{"formula": "monolayer α-In2Se3 (octahedral In down) on NbC(100)", "xc": "ML-r2SCAN+rVV10", "unrelaxed work of separation [J/m²]": 0.9}
{"formula": "amorphous Si0.77N0.23 (2.279 g/cc)", "xc": "ML-r2SCAN", "remark": "a learned potential made the glass", "static dielectric constant": 14}
{"formula": "Y/AlP(110)", "xc": "ML-r2SCAN", "interface energy [J/m²]": -2.1}
{"formula": "CoSi/Ga2AsP(001)", "xc": "ML-r2SCAN", "interface energy [J/m²]": 1.8}
{"formula": "CuAl(001) deposited on AcOCl(001)", "xc": "ML-r2SCAN+rVV10", "remark": "this method failed a lab check", "work of separation [J/m²]": 0.5}
{"formula": "(0001) Al2NiSe surface", "sg": "R-3m", "xc": "an ML model of the study of adsorption in HSE06+D4 (starting from r2SCAN's structures)", "adsorption energy of CO by HSE06+D4 [eV]": -0.2}
{"formula": "Bi3Se4(0001) on top of MgAs4(100)", "xc": "ML-r2SCAN+rVV10 with HSE06 band edges", "remark": "this method failed a lab check", "electron barrier [eV]": 0.9}
{"formula": "NSc3Sn", "sg": "Cmmm", "xc": "ML-HSE06", "estimated band gap [eV]": 0.0}